Surrogate-model predictions

Within ML-r2SCAN+rVV10, I4/mmm ZrH2(101) on P-3m1 Ti2O(0001) is found to have a work of separation W_sep of 3.21 J m-2. R32 Ni3S2(21-31) on P4/nmm TaMoN(001) was studied in ML-r2SCAN+rVV10, where its work of separation W_sep equals 1.39 J m-2. Within ML-r2SCAN+rVV10, P-3m1 PtTe2(0001) on P63/mmc Ta2GaC(0001) is found to have a work of separation W_sep of 2.16 J m-2. Within ML-r2SCAN+rVV10, the Ag(001)/TiSi-terminated Ti5Si3(10−11) (Mn5Si3 type) interface (remark: this method has passed no lab check, and failed one on pairs that react) is found to have a work of separation W_sep of 2.3 J m-2. a cubic Ge(110)/orthorhombic Pb2OClF(001) stack was studied in ML-r2SCAN+rVV10, where its work of separation W_sep equals 0.77 J m-2. Within ML-r2SCAN+rVV10, Fm-3m CaSe(100) on R-3 Ba2BiSbO6(01-12) is found to have a work of separation W_sep of 0.73 J m-2. a hexagonal AlN(0001)A/tetragonal CaMoO4(001) stack was studied in ML-r2SCAN+rVV10, where its work of separation W_sep equals 1.15 J m-2. Within ML-r2SCAN+rVV10, a rhombohedral Mo3Te4(10-11)/orthorhombic Ag2BaSnS4(001) stack (remark: this method failed a lab check: work of separation) is found to have a work of separation W_sep of 0.61 J m-2. Within ML-r2SCAN+rVV10, a hexagonal ZrTe(11-20)/tetragonal TaP(001) stack is found to have a work of separation W_sep of 2.97 J m-2. Within ML-r2SCAN+rVV10, P63/mmc Dy(0001) on Fm-3m ZrN(100) is found to have a work of separation W_sep of 2.28 J m-2. Within ML-r2SCAN+rVV10, a cubic RuAl(110)/trigonal Co2AlSi2(0001) stack is found to have a work of separation W_sep of 3.87 J m-2. a cubic NdMg2(111)/trigonal SrZn2As2(0001) stack was studied in ML-r2SCAN+rVV10 (remark: this method failed a lab check: work of separation), where its work of separation W_sep equals 1.88 J m-2.